Surrogate-model predictions

Compound	Functional	Remark	Result
Ti(0001) on MoB(110) (α-MoB structure)	ML-r²SCAN+rVV10	this method has passed no lab check, and failed one on pairs that react	work of interfacial separation per unit area 4.92 J/m2
tetragonal Mo2N(001) on top of tetragonal K2UO4(001)	ML-r²SCAN+rVV10	this method failed a lab check: work of separation	interface separation energy 0.96 J/m2